ML estimates for materials that may not exist (not simulated directly).

Crystal & Space group & Method & Result \\
\hline
BaNi6Al12 & R-3m & ML-DFT (r2SCAN) & unscreened plasma frequency 2.69 eV \\
Y4GaTe2S & P2/m & ML-r2SCAN+rVV10 & unscreened plasma frequency 3.17 eV \\
GdTcAl$_4$ & Cmcm, No. 63 & ML-r2SCAN, from the Fermi surface & mean plasma frequency 3.36 eV \\
Ba5Ga3 & C2/m & ML-DFT (r2SCAN) & unscreened plasma frequency 1.59 eV \\